# Output of a DFT surrogate

Q: What does ML-HSEsol give for MgEr2S4 in Fd-3m (remark: 4f levels left out)?
A: The predicted Eg is 2.8 eV.

Task: estimate the ML-HSE06 hybrid DFT result for Li3GaF6 in C2/c.
Answer: predicted Eg 9.4 eV

Task: estimate the ML-HSE06 hybrid DFT result for Rb3Ca8Ge2W3N15 in Pm.
Answer: predicted Eg 3.3 eV

Task: estimate the ML-HSE06 hybrid DFT result for BMnIrO6 in P42nm.
Answer: predicted Eg 0.9 eV

Q: What does ML-HSE06 hybrid DFT give for NaK3Si4 in P21/c?
A: The predicted Eg is 2.0 eV.

Q: What does ML-HSE06 hybrid DFT give for YPd3In2 in P-3m1?
A: The predicted Eg is 0.0 eV.

Q: What does ML-HSE06 hybrid DFT give for Ir2SeSO2 in Pbam?
A: The predicted Eg is 0.7 eV.

Q: What does ML-HSE06 hybrid DFT give for Al2SrS4 in C2/m?
A: The predicted Eg is 3.7 eV.

Task: estimate the ML-HSE06 hybrid DFT result for N15H10F2O in P-1.
Answer: predicted Eg 4.3 eV

Task: estimate the ML-HSE06 hybrid DFT result for C9H14F5PSe in P-1.
Answer: predicted Eg 4.3 eV

Q: What does ML-HSE06 hybrid DFT give for Pt2PdNiO6 in Cmmm?
A: The predicted Eg is 2.1 eV.

Task: estimate the ML-DD-r²SCANH with spin-orbit coupling result for LiSr20Ba6O26 in I4mm.
Answer: predicted Eg 1.3 eV

Q: What does ML-HSE06 hybrid DFT give for CdZn2S3 in P-3m1?
A: The predicted Eg is 1.7 eV.

Task: estimate the ML-HSE06 hybrid DFT result for LaYAl2O6 in R32.
Answer: predicted Eg 6.0 eV

Task: estimate the ML-GW (G0W0 from HSE06) result for Ta3N2 in P63/mmc.
Answer: predicted Eg 0.1 eV

Q: What does ML-HSE06 hybrid DFT give for Ga5B3C6 in Cm?
A: The predicted Eg is 1.8 eV.

Q: What does ML-HSE06 hybrid DFT give for IrBiF6 in Pmn21?
A: The predicted Eg is 3.7 eV.

Task: estimate the ML-DD-r²SCANH with spin-orbit coupling result for LiB3S5 in P212121.
Answer: predicted Eg 4.3 eV

Q: What does ML-HSE06 hybrid DFT give for Fe4CrRbSF15 in P21/m?
A: The predicted Eg is 2.0 eV.

Q: What does ML-GW (G0W0 from r²SCAN) give for CdB2 in Pna21?
A: The predicted Eg is 1.2 eV.

Task: estimate the ML-HSE06 hybrid DFT result for Ag3B5O8S in Pmn21.
Answer: predicted Eg 3.5 eV

Q: What does ML-HSEsol give for Be4Ge5As6Se in F-43m?
A: The predicted Eg is 0.9 eV.

Task: estimate the ML-HSE06 hybrid DFT result for PtPuBa2O6 in Fm-3m.
Answer: predicted Eg 2.3 eV

Task: estimate the ML-HSE06 hybrid DFT result for Cr4HfSi6 in Fmm2.
Answer: predicted Eg 0.0 eV

Q: What does ML-evGW0 give for AlOF in C2?
A: The predicted Eg is 9.7 eV.

Q: What does ML-HSE06 hybrid DFT give for Pt3Ni in P4/mmm?
A: The predicted Eg is 0.0 eV.

Q: What does ML-HSE06 hybrid DFT give for LiK2FrCl4 in Cmcm?
A: The predicted Eg is 6.2 eV.

Q: What does ML-HSE06 hybrid DFT give for Mo3Ag4Cu3O12 in P-1?
A: The predicted Eg is 1.0 eV.

Task: estimate the ML-HSE06 hybrid DFT result for AgV13Hf3RbS27 in Cm.
Answer: predicted Eg 0.9 eV

Task: estimate the ML-HSE06 hybrid DFT result for Mg4Si2O7F2 in Pnma.
Answer: predicted Eg 7.1 eV

Q: What does ML-HSE06 hybrid DFT give for BaSO3 in Pnma?
A: The predicted Eg is 6.1 eV.

Task: estimate the ML-HSE06 hybrid DFT result for Rb4ScU3Te8 in P-4.
Answer: predicted Eg 0.9 eV